# Surrogate-model predictions for possibly hypothetical materials

Ga3RuSc3Ge2 (P-62m) / ML-r2SCAN / ε″ (interband, 0.75 eV) 19.5